Estimated by a model fitted to DFT

Calculations on ferroelectric orthorhombic ZrO2(110) with a fcc Th(110) overlayer with ML-r²SCAN+rVV10 (remark: this method failed a lab check: work of separation) yield a work of separation (WoS) of 2.53 J/m2.

With ML-r²SCAN+rVV10, we obtain for MoO2(010) covered by Tl(0001) (remark: this method has passed no lab check, and failed one on pairs that react) an interfacial cleavage energy of 0.66 J/m2.

With ML-r²SCAN+rVV10, we obtain for rutile IrO2(110) with a bcc Na(110) overlayer a work of separation (WoS) of 2.48 J/m2.

With ML-r²SCAN+rVV10, we obtain for P212121 ZnO2H2(010) on R-3c CaCO3(10-14) a work of separation (WoS) of 1.07 J/m2.

With ML-r²SCAN+rVV10, we obtain for P63/mmc Mg(10-10) on C2/c BiVO4(010) (remark: this method failed a lab check: work of separation) a work of separation (WoS) of 1.52 J/m2.

With ML-r²SCAN+rVV10, we obtain for Fm-3m Al(110) on Pm-3m ZrRu(110) a work of separation (WoS) of 3.21 J/m2.

Calculations on P2/c MgWO4(010) on Pmc21 AlGaN2(010) [wurtzite (10-10)] with ML-r²SCAN+rVV10 yield a work of separation (WoS) of 1.62 J/m2.

Calculations on hexagonal CuS(0001) with a hexagonal WC(10-10) overlayer with ML-r²SCAN+rVV10 yield a work of separation (WoS) of 2.25 J/m2.

Calculations on cubic TiCoSb(110) with a zinc-blende ZnTe(100) overlayer with ML-r²SCAN+rVV10 yield a work of separation (WoS) of 1.12 J/m2.

With ML-r²SCAN+rVV10, we obtain for P4/mmm CuAu(110) on Fm-3m PtSn2(111) a work of separation (WoS) of 1.81 J/m2.

With ML-r²SCAN+rVV10, we obtain for tetragonal AlInAs2(100) [zincblende (110)] with a tetragonal TiAl(001) overlayer (remark: this method failed a lab check: work of separation) a work of separation (WoS) of 2.99 J/m2.

With ML-r²SCAN+rVV10, we obtain for hexagonal AlN(11-20) with a C15 ZrW2(110) overlayer (remark: this method failed a lab check: work of separation) a work of separation (WoS) of 2.83 J/m2.

With ML-r²SCAN+rVV10, we obtain for R-3m CdCl2(0001) on F-43m BeTe(111)B a work of separation (WoS) of 0.19 J/m2.

With ML-r²SCAN+rVV10, we obtain for AlB2-type YSi2(10-10) with a fcc Cu(100) overlayer a work of separation (WoS) of 2.67 J/m2.

Calculations on ZrC(110) covered by Al(111) with ML-r²SCAN+rVV10 (remark: this method has passed no lab check, and failed one on pairs that react) yield an interfacial cleavage energy of 3.78 J/m2.

With ML-r²SCAN+rVV10, we obtain for tetragonal ZnGeAs2(110) with a cubic HfRu(100) overlayer (remark: this method failed a lab check: work of separation) a work of separation (WoS) of 3.08 J/m2.